Predictions of a model fitted to DFT.

Formula; Space group; Case; Functional; Remark; Result
amorphous SiO2/HfO2 with an oxide layer of 75% Ba and 25% Sn; -; -; ML-r2SCAN meta-GGA; "a learned potential made the glass; this method failed a lab check; the HfO2 is largely crystalline"; threshold voltage shift ΔVth -1.099 V
Al0.55Ta0.19Ge0.17Y0.09O1.775 glass; -; -; ML-r2SCAN meta-GGA; a learned potential made the glass; energy of formation per atom -2.97 eV per atom
ZrCu2F8; I222; (011) surface plane, from the bulk band edges; ML-HSE06 hybrid DFT; -; ionisation energy 10.55 eV
MoN2 (molybdenum dinitride); P63/mmc; carbon substituting for nitrogen (C_{N}); ML-r²SCAN with HSE06 band edges; further charges may be stable; (0/−1) thermodynamic transition level above the valence band edge 0.00 eV
tetragonal BaSrTi2O6 (110) [perovskite (100)] on a cubic SrTiO3 (100) substrate, lattice match 2; -; -; ML-r²SCAN+rVV10 with HSE06 band edges; -; VBO (film relative to the substrate) 0.12 eV
TbZr2Co3; P4/mmm; (001) surface; ML-r2SCAN meta-GGA; -; surface energy 1.76 J/m²
IrTe2 (iridium ditelluride); Im-3; -; ML-r2SCAN meta-GGA; -; predicted Eg 0.00 eV
ZnSiAs2 (zinc silicon diarsenide); Pc; -; ML-r²SCAN+rVV10; -; CBM effective mass 0.37 m_0